Estimated by a model fitted to DFT

Q: What does surrogate r2SCAN give for interstitially diffusing S carrying total charge +2 in rhombohedral LiTaO3?
A: The long-range migration barrier is 1.23 eV.

Task: estimate the ML-estimated HSE06 result for Ge on Al's site next to interstitial H in θ-Al2O3.
Answer: complex binding energy, Ge_Al(+1) + H_i(-1) → Ge_Al–H_i(0) 1.23 eV

Task: estimate the surrogate HSE06 result for a single Nb atom replacing Si paired with the Hf_Si substitutional defect at nearest-neighbour distance in β-Si3N4 (remark: shallow levels aren't counted).
Answer: transition level above valence band (0/-1) 3.91 eV

Q: What does surrogate HSE06 give for indium at a titanium site paired with phosphorus substituting for titanium in rutile TiO2?
A: The charge-neutral pair binding energy is 2.96 eV.

Q: What does ML-estimated HSE06 give for a complex of Ti at an Al site and a Cl atom at an interstitial site in wurtzite AlN (space group P63mc) (remark: shallow levels aren't counted)?
A: The 0/-1 thermodynamic level (from VBM) is 4.11 eV.

Q: What does ML-predicted HSE06 give for interstitial Mn atoms with charge +2 in CdTe (space group F-43m) (zinc-blende)?
A: The migration barrier is 0.69 eV.

Q: What does ML-predicted r2SCAN give for O_C with a neighbouring V_C, q = -2 in C (diamond-cubic)?
A: The migration barrier is 5.65 eV.

Q: What does ML-predicted HSE06 give for substitutional La on the Si site in the first coordination shell of one C atom in place of a host O atom in hafnon (HfSiO4) (remark: shallow levels aren't counted)?
A: The 0/-1 charge-state transition energy above the VBM is 3.78 eV.